Estimated by a model fitted to DFT

With ML-predicted r2SCAN+rVV10, we obtain for rhombohedral ScCl₃(0001)/TiO₂(101) (P4₂/mnm) an ideal work of separation (W_sep) of 0.24 J/m^2. Calculations on Pm-3m VRh3(100) on P63mc PbI2(0001) with ML-predicted r2SCAN+rVV10 (remark: this method failed a lab check: work of separation) yield an ideal work of separation (W_sep) of 1.36 J/m^2.